Estimated by a model fitted to DFT

At the surrogate r2SCAN+rVV10 level, 413 MAX phase AlTi4N3(0001) with a hexagonal Tm(0001) overlayer shows a work of separation of 3.5 J/m².